ML-r²SCAN+D4 predicts that a (10-10) slab of hexagonal BeF4LiRb in P63, #173 has a surface energy of 0.4 J/m².

ML-r²SCAN predicts that hexagonal B4Ba2In4LaN4 in P-6m2, #187 has a predicted band gap of 0.0 eV.

ML-HSE06 predicts that orthorhombic Al2Mg2O5 in Pbca, #61 (remark: without LO-TO splitting) has a highest zone-center phonon frequency of 915 cm⁻¹.

ML-r²SCAN+rVV10 gives Y3Ni3As4 in I-43d a bulk modulus of 113 GPa.

ML-r²SCAN+rVV10 predicts that monoclinic ordered BaZr0.5Ti0.5S3 in P21/c, #14 has a formation energy of -2.1 eV per atom.

ML-HSE06 gives As on S's site in ZrP2S6 in P42/m (remark: further charges may be stable) a transition level above valence band (0/-1) of 1.4 eV.

ML-r²SCAN+rVV10 predicts that tetragonal Cl4O2OsRb2 in I4/mmm, #139 has a predicted band gap of 2.1 eV.

ML-r²SCAN with HSE06 band edges predicts that a film of TiGa3 on Si(001), with segregated Sb (remark: this method failed a lab check) has an electron barrier of 0.3 eV.

ML-r²SCAN with HSE06 band edges gives a film of ErGa2 on Ge(110) (remark: this method failed a lab check; 4f levels left out) an electron barrier of 0.5 eV.

ML-r²SCAN+rVV10 gives non-crystalline Ge6Te69Se25 (remark: a learned potential made the glass) a Young's modulus of 18 GPa.

an ML model of a learned potential predicts that non-crystalline 47Sc2O3·23.9Al2O3·29.1TiO2 has a density of 3.7 g/cm³.

ML-PBEsol predicts that trigonal In3La12SnTi3 in P-3m1, #164 has a formation energy of -0.2 eV per atom.